Surrogate-model predictions

| formula | case | functional | remark | result |
|---|---|---|---|---|
| zircon (ZrSiO4) | 1NN complex of one Cu atom in place of a host Zr atom with substitutional In on the Si site | estimated HSE06 | shallow levels aren't counted | energy of the -1/-2 transition above the valence band top 1.42 eV |
| anatase (TiO2) | S_O substitutional defect immediately neighbouring an extra H atom between lattice sites | estimated HSE06 | shallow levels aren't counted | thermodynamic charge transition level (+8/+7) from the valence band 0.51 eV |
| α-Al2O3 | Si atom occupying an O site paired with a Zn_Al substitution | ML-HSE06 | shallow levels aren't counted | transition level above valence band (+5/+3) 1.8 eV |
| wurtzite BeO | Ca on Be's site next to interstitial Li | ML-estimated HSE06 | shallow levels aren't counted | transition level above valence band (+1/-1) 7.74 eV |
| monoclinic ZrO2 | nearest-neighbour pair of interstitial Li and Si occupying one Zr site | surrogate HSE06 | shallow levels aren't counted | transition level above valence band (+1/-1) 4.55 eV |
| bixbyite In2O3 | first-neighbour pair formed by substitutional La on the In site and a single Hf atom replacing In | ML-estimated HSE06 | shallow levels aren't counted | ε(+2/+1) above the valence band maximum 0.12 eV |
| tetragonal SrTiO3 | complex of a Si atom occupying a Sr site and a Cl atom at an interstitial site | ML-estimated HSE06 | shallow levels aren't counted | transition level above valence band (+3/+2) 1.57 eV |
| 2H-WS2 | nearest-neighbour configuration of Ti on the W sublattice and substitutional N on the S site | surrogate HSE06 | shallow levels aren't counted | transition level above valence band (-2/-3) 1.41 eV |